ML-DFT (r2SCAN) gives YCu₂Au₃ (Imm2) an E_coh per atom of 4.13 eV/atom.
ML-DFT (r2SCAN) predicts that Sr₂C₅ (Cmcm) has an E_coh per atom of 6.09 eV/atom.
ML-DFT (r2SCAN) predicts that SrRh2Zn (Pnma) has an E_coh per atom of 3.87 eV/atom.
ML-DFT (r2SCAN) predicts that Sr₃Pt₁₉Rh₂ (P-3m1) has an E_coh per atom of 5.58 eV/atom.
ML-DFT (r2SCAN) predicts that Ba2CaSnBO3F5 (P6mm) has an E_coh per atom of 5.56 eV/atom.
ML-DFT (r2SCAN) gives Mg₄W₄Mo₃ (C2/m) an E_coh per atom of 4.97 eV/atom.
ML-DFT (r2SCAN) predicts that MgFePdPt (F-43m) has an E_coh per atom of 4.46 eV/atom.
ML-DFT (r2SCAN) gives RhCu₂Pd₃ (Cmmm) an E_coh per atom of 4.27 eV/atom.
ML-DFT (r2SCAN) predicts that Ba3MoOSe4 (P-1) has an E_coh per atom of 4.68 eV/atom.
ML-r2SCAN+rVV10 predicts that RhBi₂ (C2/m) has an E_coh per atom of 3.79 eV/atom.
ML-DFT (r2SCAN) gives Th₃CuY (C2/m) an E_coh per atom of 5.12 eV/atom.
ML-DFT (r2SCAN) predicts that Zn₂Ta₂Pt (C2/m) has an E_coh per atom of 5.28 eV/atom.
ML-DFT (r2SCAN) gives La₂Al₃Si (R-3m) an E_coh per atom of 4.49 eV/atom.
ML-r2SCAN+rVV10 gives (AsH3)(H2O)3(As4O4)4 (P1) an E_coh per atom of 3.77 eV/atom.
ML-DFT (r2SCAN) gives Sr2TaGe13Pd2Pt3 (P63/mmc) an E_coh per atom of 4.50 eV/atom.
ML-r2SCAN+rVV10 predicts that Rb₂BaI₄ (C2/m) has an E_coh per atom of 3.18 eV/atom.
ML-DFT (r2SCAN) gives CaCuAgGe₂ (I-4m2) an E_coh per atom of 3.66 eV/atom.
ML-DFT (r2SCAN) predicts that Ta₂Mn₂TcRu₂ (I-4m2) has an E_coh per atom of 6.21 eV/atom.
ML-DFT (r2SCAN) predicts that SrMnGe₂Si (I4mm) has an E_coh per atom of 3.79 eV/atom.
ML-DFT (r2SCAN) predicts that VCo₂Ni (R-3m) has an E_coh per atom of 4.79 eV/atom.
ML-DFT (r2SCAN) gives GaTi₂MoN₅ (P-1) an E_coh per atom of 5.70 eV/atom.
ML-r2SCAN+rVV10 gives Y₅Sc₁₅As₁₂P₈ (Cmmm) an E_coh per atom of 5.39 eV/atom.
ML-DFT (r2SCAN) predicts that Ca₂Rh₃Ru₃B₄ (P2/m) has an E_coh per atom of 5.87 eV/atom.
ML-r2SCAN+rVV10 predicts that Al3Fe12Ni3Bi4N4 (P4/m) has an E_coh per atom of 4.46 eV/atom.